These calculated values have been blurred a little, so none is exact.

If approximate HSE06 hybrid DFT is used for the (F(O)–Hf(Al)) defect complex in α-Al₂O₃ (R3̄c, rhombohedral), the resulting association energy (neutral defects, > 0 is attractive) is about 1.57 eV.
The approximate HSE06+SOC valence band lineup (Si₀.₂₁₈₇₅Ge₀.₆₈₇₅Sn₀.₀₉₃₇₅ measured from Ge) for a Si₀.₂₁₈₇₅Ge₀.₆₈₇₅Sn₀.₀₉₃₇₅/Ge heterostructure grown on Ge(001) is -0.15 eV.
In the case of S migration by the interstitial mechanism in Si3N4 (P63/m, β-phase, charge 0), the migration energy barrier along the [0 0 1] direction from approximate HSE06 hybrid DFT is about 1.0 eV.
This section concerns Sn on Si's site next to interstitial F in α-quartz SiO2 (P3221) (remark: Sn_Si–F_i can rearrange into a lower defect), whose transition level ε(−/0) measured from the VBM in approximate PBE0 is 2.60 eV.
Our approximate r2SCAN+rVV10 estimate of the energy per unit area to separate the interface into unrelaxed slabs for monolayer GeS on Ag(110) is about 0.65 J/m².
The predicted band offset shift (Al₀.₅Ga₀.₅As − GaAs) for substitutional Sb on the As site at the Al₀.₅Ga₀.₅As/GaAs(001) interface (0.78×10¹⁴ per cm²), using approximate r2SCAN meta-GGA, is 0.01 eV.
This section concerns Be on Si's site next to Cl on C's site in 4H-SiC (P63mc), whose lowest energy found at a separation of 3.61 Å relative to the nearest-neighbor pair (charge state +1) in approximate r2SCAN meta-GGA is 2.04 eV.
Method: approximate LDA (Quantum ESPRESSO, on a learned potential's structure, mesh ang: 32); property: segregation energy normalized by the number of defects; structure: the Mo Σ3(110) twist GB with substitutional S at the open site; value: about -0.7 eV.
What does approximate r2SCAN meta-GGA give for the change in band lineup (Si minus Si₀.₇₅Ge₀.₂₅) of C in place of Ge or Si at the interface of Si on Si0.75Ge0.25(001) (0.41×10¹⁴ per cm²) (remark: the alloy is an ordered stand-in)? 0.01 eV.
For the 3D migration energy Em (upper bound) for P interstitial migration in zircon-type HfSiO₄ (I4₁/amd, tetragonal, 1- charge state), the approximate r2SCAN meta-GGA value is about 1.31 eV.
Checked the approximate r2SCAN meta-GGA binding energy of the solute-vacancy pair (positive when bound) for diffusion of the Ta(Al)-Va(Al) complex in Al and got about 0.1 eV.
Approximate r2SCAN+rVV10 with HSE06 band edges predicts the conduction band lineup (AlSb measured from Ga₂AsP) for zinc-blende AlSb (110) on top of tetragonal Ga₂AsP (112) [zincblende (110)] to be about 0.04 eV.
Result for C on O's site next to a vacancy of O in monoclinic ZrO2 (P21/c), approximate r2SCAN meta-GGA level, metastable transition level ε(2+/3+) measured from the VBM: about 2.57 eV.
Here the hole barrier height for a film of Ta₃B₄ on InAlAs₂ (110) (remark: this method failed its lab check) is given by approximate r2SCAN with HSE06 band edges as 1.13 eV.
Approximate HSE06 hybrid DFT | Cl as an interstitial at the interface of In0.5Al0.5As on In0.5Ga0.5As(001) (1.44×10¹⁴ per cm²) | energy of segregation to the interface from within In₀.₅Ga₀.₅As | -0.23 eV
